Learned estimates of DFT results for possibly hypothetical materials.

1. Co3K5F14 [P21/c]: ML-DFT-HSE06 predicted E_g 4.0 eV
2. amorphous Sn27Te73: ML-r²SCAN+rVV10 (remark: a learned potential made the glass) formation energy relative to the pure elements 0.0 eV per atom
3. CaHfO3/SrHfO3 interface (substrate: AgTaO3(001)): an ML model of a dielectric-dependent hybrid + SOC (remark: this method failed a lab check) barrier height for electrons going from CaHfO3 to SrHfO3 -0.4 eV
4. Sn7TiO16 [Pc]: ML-DFT-r2SCAN isotopically pure average lattice thermal conductivity at 300 K (r2SCAN, BTE) 19 W/(m K)